Machine-learning estimates, not calculations

Pm-3m LaAlO3(110) on Pnma GaO2H(100); surrogate r²SCAN+rVV10; work of separation 1.31 J/m²